Task: estimate the ML-HSE06 result for the (10-4) facet of RbBa$_2$GaS$_4$ [P2$_1$/m] (from the bulk band edges).
Answer: ionization energy 4.6 eV

Q: What does an ML model of the study of a defect (r²SCAN, against HSE06's band edges) give for interstitial H in Ca4Sn4O11 [P1] (remark: further charges may be stable)?
A: The ΔH$_f$ of the defect at E$_F$ = E$_{VBM}$ + E$_g$/2 in its most favorable growth limit is 0.9 eV.

Task: estimate the ML-r²SCAN with HSE06 band edges result for a PdH/Si(100) stack (remark: this method failed a lab check).
Answer: barrier height Φ$_{Bn}$ 0.6 eV

Q: What does ML-r²SCAN+U give for Ti$_4$ZnCo$_8$Ni$_3$O$_{24}$ [P2$_1$/c] (remark: without LO-TO splitting)?
A: The highest-frequency Γ mode without LO–TO splitting is 753 cm⁻¹.

Task: estimate the ML-r²SCAN result for the (111) facet of MnPt$_6$Al [P4/mmm].
Answer: vacuum work function 4.9 eV

Q: What does ML-r²SCAN+rVV10 give for RbMg4ZnP5 [R-3m] (remark: without LO-TO splitting)?
A: The highest-frequency Γ mode without LO–TO splitting is 449 cm⁻¹.

Q: What does ML-r²SCAN+rVV10 with HSE06 band edges give for Sb substituting for Se in barium triselenide [P-42$_1$m] (remark: further charges may be stable)?
A: The (0/−) defect level above the top of the valence band is 0.9 eV.

Q: What does ML-r²SCAN give for Mg4AgZn2Al [R-3m]?
A: The predicted band gap E$_g$ is 0.0 eV.

Q: What does ML-r²SCAN+rVV10 give for Sr$_2$NiZn [R3m]?
A: The ΔH$_f$ is -0.1 eV atom⁻¹.

Task: estimate the ML-r²SCAN result for Ca$_3$Zr$_2$Fe$_5$MoAs$_4$Pd$_2$ [R3].
Answer: shear modulus G 46 GPa

Q: What does ML-HSE06+SOC give for the junction between InGaSb (12.5% In) and In$_{0.125}$Al$_{0.125}$Ga$_{0.75}$Sb, pseudomorphic on In$_{0.125}$Al$_{0.875}$Sb(001) (remark: this method failed a lab check)?
A: The conduction band step from In$_{0.125}$Ga$_{0.875}$Sb to In$_{0.125}$Al$_{0.125}$Ga$_{0.75}$Sb is 0.1 eV.

Q: What does ML-HSE06 give for amorphous Ti53Si47 oxynitride with 32% N (remark: a learned potential made the glass)?
A: The predicted gap with tail states is 2.9 eV.